Compound & Space group & Theory & Energy at which direct absorption first reaches 1 per micrometre [eV] \\
\hline
Br$_{18}$Fr$_{2}$Rb$_{4}$Th$_{3}$ & No. 14 & ML-r2SCAN+rVV10 shifted to the HSE06 gap & 5.07 \\
F$_{8}$H$_{2}$Na$_{2}$Ru & No. 12 & ML-r2SCAN shifted to the HSE06 gap & 2.91 \\
H$_{16}$N$_{18}$ & No. 15 & ML-r2SCAN+rVV10 shifted to the HSE06 gap & 5.43 \\
Br$_{2}$Ir$_{2}$Mg$_{3}$O$_{6}$ & No. 58 & ML-r2SCAN+rVV10 shifted to the HSE06 gap & 2.35 \\
C$_{7}$H$_{7}$NbSr$_{2}$Se & No. 14 & ML-r2SCAN+rVV10 shifted to the HSE06 gap & 2.79 \\
Ga$_{2}$I$_{8}$Sr & No. 12 & ML-r2SCAN shifted to the HSE06 gap + spin-orbit coupling & 3.04 \\
Ba2Ra2O3F2 & C2/m & ML-r2SCAN shifted to the HSE06 gap & 4.28 \\
HgMoO$_{6}$Pd & No. 163 & ML-r2SCAN shifted to the HSE06 gap & 2.57 \\
orthorhombic lanthanum ultraphosphate & - & ML-r2SCAN shifted to the HSE06 gap & 7.78 \\
BaCa$_{2}$S$_{4}$Zn & No. 63 & ML-r2SCAN shifted to the HSE06 gap & 3.69 \\
Nb$_{7}$O$_{19}$Y & No. 188 & ML-r2SCAN shifted to the HSE06 gap & 4.14 \\
C10H17P3PbAu2 & P-1 & ML-r2SCAN+rVV10 shifted to the HSE06 gap & 3.01 \\
KCoScCl6 & C2 & ML-r2SCAN+U+rVV10 shifted to the HSE06 gap & 4.56 \\
AgCs$_{2}$F$_{12}$Tl$_{3}$ & No. 166 & ML-r2SCAN shifted to the HSE06 gap & 2.63 \\
Na4VP2S9 & Pna21 & ML-r2SCAN+rVV10 shifted to the HSE06 gap & 2.42 \\
Fr3BiP2O8 & P-3m1 & ML-r2SCAN shifted to the HSE06 gap + spin-orbit coupling & 4.55 \\
CdLa$_{3}$Mn$_{4}$O$_{10}$ & No. 7 & ML-r2SCAN+U shifted to the HSE06 gap & 1.63 \\
Ba$_{2}$Se$_{6}$Tl$_{3}$U & No. 12 & ML-r2SCAN+rVV10 shifted to the HSE06 gap & 2.04 \\
Tl2Cu4HgGe3SeS9 & Cm & ML-r2SCAN shifted to the HSE06 gap & 2.06 \\
K3Ac2BiS6 & C2/m & ML-r2SCAN+rVV10 shifted to the HSE06 gap & 3.88 \\
K2Ag2GeBr6 & C2/m & ML-r2SCAN+rVV10 shifted to the HSE06 gap & 3.34 \\
CrRb$_{2}$S$_{2}$ & No. 71 & ML-r2SCAN+rVV10 shifted to the HSE06 gap & 2.64 \\
AgWO4 & Cmmm & ML-r2SCAN shifted to the HSE06 gap & 1.41 \\
AgF$_{6}$Nb & No. 148 & ML-r2SCAN shifted to the HSE06 gap & 4.51 \\
Mg$_{3}$Se$_{5}$Ti & No. 15 & ML-r2SCAN+rVV10 shifted to the HSE06 gap & 1.26 \\
AgBF$_{6}$Pd & No. 102 & ML-r2SCAN shifted to the HSE06 gap & 3.05 \\
AlP$_{3}$Sr$_{3}$ & No. 176 & ML-r2SCAN shifted to the HSE06 gap & 2.00 \\
KSb$_{2}$Se$_{4}$ & No. 2 & ML-r2SCAN shifted to the HSE06 gap & 1.85 \\
C$_{14}$H$_{28}$N$_{4}$O$_{18}$S$_{2}$V$_{2}$ & No. 2 & ML-r2SCAN+rVV10 shifted to the HSE06 gap & 4.76 \\
AlF$_{22}$K$_{7}$Ti$_{3}$ & No. 15 & ML-r2SCAN shifted to the HSE06 gap & 6.70 \\
PbTe$_{4}$Y$_{2}$ & No. 12 & ML-r2SCAN shifted to the HSE06 gap + spin-orbit coupling & 1.49 \\
B$_{2}$Gd$_{2}$O$_{8}$Si & No. 60 & ML-r2SCAN shifted to the HSE06 gap & 6.96 \\